Machine-learning estimates, not calculations

surrogate r2SCAN+rVV10 gives Pm-3n Mo3Ga(111) on Pm-3n V3Ge(111) a work of interfacial separation of 5.65 J m⁻².
surrogate r2SCAN+rVV10 predicts that TaN (100) [Fm-3m] with an YbIn (110) [Pm-3m] overlayer has a work of interfacial separation of 1.9 J m⁻².
surrogate r2SCAN+rVV10 gives RbHgF3 (110) [Pm-3m] with an Ag (111) [Fm-3m] overlayer (remark: this method failed a lab check: work of separation) a work of interfacial separation of 1.14 J m⁻².
surrogate r2SCAN+rVV10 gives Cu3Al (100) [Pmmn] with a TiO (001) [C2/m] overlayer a work of interfacial separation of 2.19 J m⁻².
surrogate r2SCAN+rVV10 predicts that P4/mmm TiAl(001) on Pnma CaZrO3(001) (remark: this method failed a lab check: work of separation) has a work of interfacial separation of 2.25 J m⁻².
surrogate r2SCAN+rVV10 gives P6222 NbSi2(0001) on C2/m CuAl(10-1) a work of interfacial separation of 2.99 J m⁻².
surrogate r2SCAN+rVV10 gives TaTe2 (20-1) [C2/m] with a Tc (10-11) [P6_3/mmc] overlayer a work of interfacial separation of 1.75 J m⁻².
surrogate r2SCAN+rVV10 gives a Bi (0001)/B-terminated aluminium diboride-type YB2 (0001) stack (remark: this method has passed no lab check, and failed one on pairs that react) a work of separation (WoS) of 1.44 J m⁻².
surrogate r2SCAN+rVV10 predicts that WB (001) [I4_1/amd] with a Ta3B2 (110) [P4/mbm] overlayer has a work of interfacial separation of 5.43 J m⁻².
surrogate r2SCAN+rVV10 predicts that BPO4 (100) [I-4] with a Cu (100) [Fm-3m] overlayer (remark: this method failed a lab check: work of separation) has a work of interfacial separation of 0.47 J m⁻².
surrogate r2SCAN+rVV10 gives P63/mmc PtSn(10-10) on R-3c LaAlO3(01-12) (remark: this method failed a lab check: work of separation) a work of interfacial separation of 1.17 J m⁻².
surrogate r2SCAN+rVV10 gives a TiAl (101)/YB-terminated aluminium diboride-type YB2 (11−21) stack (remark: this method has passed no lab check, and failed one on pairs that react) a work of separation (WoS) of 3.25 J m⁻².
surrogate r2SCAN+rVV10 predicts that HoNiSb (110) [F-43m] with a SrSn (111) [Cmcm] overlayer (remark: this method failed a lab check: work of separation) has a work of interfacial separation of 1.34 J m⁻².
surrogate r2SCAN+rVV10 predicts that TlBiS2 (10-14) [R-3m] with a Nb (110) [Im-3m] overlayer (remark: this method failed a lab check: work of separation) has a work of interfacial separation of 3.11 J m⁻².
surrogate r2SCAN+rVV10 gives Ga2O3 (01-12) [R-3c] with an YAg (110) [Pm-3m] overlayer (remark: this method failed a lab check: work of separation) a work of interfacial separation of 2.72 J m⁻².
surrogate r2SCAN+rVV10 predicts that RbTbS2 (10-14) [R-3m] with a HfS3 (001) [P2_1/m] overlayer has a work of interfacial separation of 0.29 J m⁻².